These calculated values have been blurred a little, so none is exact

Task: estimate the approximate HSE06 result for the Al-on-Ti substitution and a single Nb atom replacing Ti side by side in rutile TiO2 (P42/mnm) (remark: sensitive to the host's soft mode).
Answer: transition level above valence band (+2/+1) 0.2 eV

Q: What does approximate HSE06 give for a complex of an Al_Zn substitution and a H_i interstitial in zinc-blende ZnS (F-43m)?
A: The (+2/0) level measured from the valence band maximum is 1.32 eV.

Task: estimate the approximate HSE06 result for the C_N-V_N pair in bulk hexagonal BN (remark: C_N–v_N(+2) has rearranged away from the named sites).
Answer: transition level above valence band (+2/+1) 0.52 eV

Task: estimate the approximate HSE06 result for the 1NN complex of a vacancy on the S sublattice with Ta at a site normally held by Mo in molybdenite (MoS2) (P63/mmc).
Answer: transition level above valence band (-1/-2) 1.99 eV

Q: What does approximate HSE06 give for the 1NN complex of interstitial H with a single Au atom replacing Si in diamond cubic Si (Fd-3m)?
A: The ε(0/-1) above the valence band maximum is 0.77 eV.

Q: What does approximate HSE06 give for N substituting for O next to a W_Hf substitution in HfZrO4 (Pc) (an ordered alloy) (remark: a level of N_O–W_Hf may be missing)?
A: The transition level for +3/+1 relative to the VBM is 1.16 eV.

Q: What does approximate HSE06 give for C occupying one O site paired with the Sn-on-Ga substitution at nearest-neighbour distance in β-Ga2O3 (remark: C_O–Sn_Ga(+5) may not be converged)?
A: The ε(+5/+1) − E_V is 2.45 eV.

Q: What does approximate HSE06 give for Ga in place of one P atom in zinc-blende InP (remark: Ga_P(+1) can rearrange into a lower defect)?
A: The ε(+1/0) − E_V is 0.5 eV.

Task: estimate the approximate HSE06 result for bismuth in place of one germanium atom paired with sulfur in place of one germanium atom in diamond-cubic Ge.
Answer: thermodynamic +1/-1 level above the valence band 0.06 eV

Q: What does approximate HSE06 give for fluorine at an oxygen site paired with a nitrogen atom at an interstitial site in monoclinic HfO2 (P21/c) (remark: F_O–N_i can rearrange into a lower defect)?
A: The ε(+4/+3) referenced to the valence band edge is 1.15 eV.

Q: What does approximate HSE06 give for Hf substituting for Y in the first coordination shell of N on the O sublattice in bixbyite Y2O3?
A: The 0/-1 thermodynamic level (from VBM) is 5.44 eV.

Q: What does approximate HSE06 give for the nearest-neighbour configuration of S substituting for O and S substituting for O in α-quartz SiO2 (remark: at or just beyond a band edge in HSE06)?
A: The thermodynamic 0/-1 level above the valence band is 7.51 eV.

Q: What does approximate HSE06 give for Cl on C's site next to vanadium (V, which isn't a vacancy) on Si's site in 4H-SiC (P63mc) (remark: Cl_C–vanadium_Si(+4) may not be converged; at or just beyond a band edge in HSE06)?
A: The E(+4/+3) - E_VBM is 0.37 eV.

Task: estimate the approximate HSE06 result for C on Al's site next to Zr on Al's site in alpha-Al2O3 (R-3c) (remark: C_Al–Zr_Al(0) has rearranged away from the named sites).
Answer: transition level for +2/0 relative to the VBM 4.38 eV

Q: What does approximate HSE06 give for Ca on In's site in bixbyite In2O3 (remark: the host may rearrange around Ca_In(+1))?
A: The (+1/0) level measured from the valence band maximum is 0.56 eV.

Task: estimate the approximate HSE06 result for the O_As-V_Ga pair in cubic GaAs.
Answer: transition level for 0/-1 relative to the VBM 0.39 eV

Q: What does approximate HSE06 give for the P vacancy immediately neighbouring one Zn atom in place of a host Ga atom in zinc-blende GaP (F-43m)?
A: The 0/-1 level, VBM-referenced is 1.08 eV.

Q: What does approximate HSE06 give for the N monovacancy paired with a vacant Al site at nearest-neighbour distance in wurtzite AlN (remark: at or just beyond a band edge in HSE06)?
A: The -2/-3 charge-state transition energy above the VBM is 5.3 eV.

Q: What does approximate HSE06 give for the F_O-V_Si pair in Si2N2O (Cmc21)?
A: The thermodynamic -1/-2 level above the valence band is 2.54 eV.